Estimates for ideal, clean interfaces

Formula  Theory  Remark  Result
tetragonal BaTiO3 (110)/trigonal Si3N4 (10-10) interface  ML-predicted r2SCAN+rVV10  -  work of separation per unit area 2.76 J/m^2
R-3m KErTe2(0001) on P63/mmc WSe2(0001)  ML-predicted r2SCAN+rVV10  -  work of separation per unit area 0.25 J/m^2
Ibam Ba2ZnAs2(110) on P21/m PbTi3O7(001)  ML-predicted r2SCAN+rVV10  -  work of separation per unit area 0.9 J/m^2
LuPd (100)/TmAu (100) interface  ML-predicted r2SCAN+rVV10  -  work of separation per unit area 3.67 J/m^2
P2/c ScNbO4(110) on F-43m CdS(110)  ML-predicted r2SCAN+rVV10  -  work of separation per unit area 0.49 J/m^2
Zr (0001)/VIr3 (111) interface  ML-predicted r2SCAN+rVV10  -  work of separation per unit area 5.41 J/m^2
TiAl (101) bonded to PtCoO2 (11−20) (delafossite type)  ML-predicted r2SCAN+rVV10  this method has passed no lab check, and failed one on pairs that react  interface separation energy 4.02 J/m^2
Pm-3m TbHg(110) on Pnma FeB(110)  ML-predicted r2SCAN+rVV10  -  work of separation per unit area 2.96 J/m^2
Fm-3m Rb2O(111) on F-43m BeTe(100)  ML-predicted r2SCAN+rVV10  -  work of separation per unit area 0.53 J/m^2
ScB12 (100)/triclinic HfZrO4 (001) [baddeleyite (001)] interface  ML-predicted r2SCAN+rVV10  this method failed a lab check: work of separation  work of separation per unit area 2.6 J/m^2
TeO2 (101)/Ba5Sb4 (100) interface  ML-predicted r2SCAN+rVV10  -  work of separation per unit area 1.08 J/m^2
F-43m GaSb(111)B on F-43m ZnTe(111)A  ML-predicted r2SCAN+rVV10  -  work of separation per unit area 1.64 J/m^2
PaIr3 (100)/tetragonal HfO2 (001) interface  ML-predicted r2SCAN+rVV10  this method failed a lab check: work of separation  work of separation per unit area 1.84 J/m^2
Pt3Sn (111) bonded to Ta-ended TaN (0001) (ε-TaN structure)  ML-predicted r2SCAN+rVV10  this method has passed no lab check, and failed one on pairs that react  interface separation energy 5.37 J/m^2
PtSi (011)/Li (100) interface  ML-predicted r2SCAN+rVV10  -  work of separation per unit area 2.22 J/m^2
Cd(0001) on VSi2(0001) (C40 structure)  ML-predicted r2SCAN+rVV10  this method has passed no lab check, and failed one on pairs that react  interface separation energy 1.41 J/m^2
CuS2 (110)/ZnSe (110) interface  ML-predicted r2SCAN+rVV10  this method failed a lab check: work of separation  work of separation per unit area 0.7 J/m^2
Pb (111) bonded to CaTiO3 (100) (orthorhombic perovskite type)  ML-predicted r2SCAN+rVV10  this method failed a lab check: a work of adhesion's change between two substrates  interface separation energy 0.43 J/m^2
BaF2 (111)/rhombohedral LaAlO3 (01-12) interface  ML-predicted r2SCAN+rVV10  -  work of separation per unit area 0.72 J/m^2
Cu2SnTe3 (121)/FePt (101) interface  ML-predicted r2SCAN+rVV10  -  work of separation per unit area 1.95 J/m^2
SiTe2 (10-10)/Mo2N (101) interface  ML-predicted r2SCAN+rVV10  -  work of separation per unit area 3.25 J/m^2
Ti3B4 (001)/Mg (0001) interface  ML-predicted r2SCAN+rVV10  -  work of separation per unit area 1.88 J/m^2
BiOI (001)/KGa3 (112) interface  ML-predicted r2SCAN+rVV10  -  work of separation per unit area 0.42 J/m^2
PdCu3 (110)/RbLuO2 (10-14) interface  ML-predicted r2SCAN+rVV10  this method failed a lab check: work of separation  work of separation per unit area 1.2 J/m^2